Within ML-r2SCAN, RbIO₂F₂ (rubidium difluoroiodate) (Cmcm) (remark: without LO-TO splitting) is found to have a top optical phonon of 860 cm-1.

Within an ML model of the study of a defect (r2SCAN, against HSE06's band edges), Clᵢ in ScAl₃N₄ (Cmmm) (remark: further charges may be stable) is found to have a defect's formation energy in mid-gap, under the growth that favours it of 8.67 eV.

an Al₀.₈₇₅In₀.₁₂₅N/Ga₀.₅Al₀.₅N heterostructure, strained to In₀.₀₆₂₅Ga₀.₉₃₇₅N (0001) was studied in ML-HSE06 + spin-orbit coupling (remark: this method failed a lab check), where its hole barrier from the first layer into the second equals -0.17 eV.

Within ML-r2SCAN+U, Ba₇ZnCr₈F₄₀ (P1) is found to have a shear modulus of 24.5 GPa.

Within ML-r2SCAN+rVV10, Ti(0001) on a triclinic HfZrO₄(101) [baddeleyite (-101)] substrate, coincidence cell 2 (remark: this method failed a lab check) is found to have a work of separation of 2.60 J/m².

Within an ML model of a dielectric-dependent hybrid + spin-orbit coupling, a Pb₀.₅Sr₀.₅HfO₃/KTaO₃ heterostructure, strained to SrTiO₃ (001) (remark: this method failed a lab check) is found to have a hole barrier from the first layer into the second of 1.20 eV.

Mg3VO4 (Cmm2) was studied in ML-r2SCAN, where its estimated band gap equals 1.63 eV.

Within ML-r2SCAN, Ti3ZrCSe2 (Immm) is found to have an estimated band gap of 0.00 eV.

Within ML-r2SCAN+rVV10, Rb₂SiTe₅ (I4/mcm) is found to have a bulk modulus of 18.7 GPa.

Within ML-r2SCAN, Ba₅Sr₂ (P4₂/m) is found to have a shear modulus of 5.7 GPa.

NaBr(110)/Mg₂Si(111) was studied in ML-r2SCAN+rVV10 with HSE06 band edges, where its valence offset (film less substrate) equals -4.13 eV.

amorphous Ge0.6Hf0.4O2 on Si was studied in ML-r2SCAN with hybrid band edges (remark: a learned potential made the glass; this method failed a lab check), where its electron barrier equals 0.93 eV.

Within ML-r2SCAN, the (001) surface of SrP2O6 (P212121) (from the bulk band edges) is found to have an ionization energy of 8.42 eV.

The (102̄) face of Sn₃(PO₄)₂ (stannous phosphate) (P2₁/c) was studied in ML-r2SCAN, where its ionization energy equals 6.17 eV.

a β-Al₀.₇₅In₀.₅Ga₀.₇₅O₃/β-Al₁.₂₅In₀.₂₅Ga₀.₅O₃ heterostructure, strained to β-Al₀.₅Ga₁.₅O₃ (010) was studied in an ML model of a dielectric-dependent hybrid + spin-orbit coupling (remark: this method failed a lab check), where its electron barrier from the first layer into the second equals 0.86 eV.

Within ML-r2SCAN, GeNbO (I4/mmm) is found to have an estimated band gap of 0.00 eV.

the Rh₂Si–GaN(101̄0) interface was studied in ML-r2SCAN, where its interface energy equals 1.68 J/m².

BaSr₂Sc₉ (R3̄m) was studied in ML-r2SCAN, where its plasma frequency equals 1.53 eV.

Within ML-HSE06, Rh_Be in CuBeSi₃As₅ (P1) (remark: further charges may be stable) is found to have a transition level above valence band (0/-1) of 0.80 eV.

The (201) face of Ti₃GaC (C2/m) was studied in ML-PBEsol, where its surface energy equals 2.31 J/m2.

The (100) surface of CrRh4Zn3 (Pmmm) was studied in ML-r2SCAN, where its work function equals 4.72 eV.

The (103) surface of Th2SnN2 (I4/mmm) was studied in ML-r2SCAN, where its surface energy equals 0.86 J/m2.

W(110) on Ti-terminated tetragonal perovskite-structured PbTiO₃(100) was studied in ML-r2SCAN+rVV10 with HSE06 band edges, where its electron barrier equals 0.41 eV.

VRuOs (Cm) was studied in ML-r2SCAN, where its estimated band gap equals 0.00 eV.

an In₀.₇₅Al₀.₂₅As₀.₃₁₂₅P₀.₁₂₅Sb₀.₅₆₂₅/Ga₀.₉₃₇₅In₀.₀₆₂₅Sb heterostructure, strained to CdTe (110) was studied in ML-HSE06 + spin-orbit coupling (remark: this method failed a lab check), where its electron barrier from the first layer into the second equals 0.08 eV.

The (211) face of LuPd₃Se₄ (Pm3̄n) was studied in ML-RPBE, where its work function equals 4.91 eV.

Sm₈TaMn₂Cu₁₄Ni₇ (Pn3̄) was studied in ML-r2SCAN (remark: 4f levels left out), where its estimated band gap equals 0.00 eV.

BaFe₂Se₃ (Pmc2₁) (at 300 K) was studied in ML-r2SCAN+rVV10, where its isotopically pure lattice thermal conductivity equals 0.67 W/(m K).

F vacancy in RbHgRhF6 (P312) was studied in ML-HSE06 (remark: further charges may be stable), where its transition level above valence band (+1/0) equals 1.62 eV.

Within ML-r2SCAN+rVV10 with HSE06 band edges, AlGaAs₂(112) [zincblende (110)]/AgGaS₂(101) is found to have a valence offset (film less substrate) of 0.81 eV.

Cs2TaF7 (P1) was studied in ML-r2SCAN, where its electronic permittivity by r2SCAN equals 2.15.

The (221) face of Cu₆Au₅In (Cmmm) was studied in an ML model of the study of adsorption in HSE06+D4 (starting from r2SCAN's structures), where its adsorption energy of Cl by HSE06+D4 equals -1.03 eV.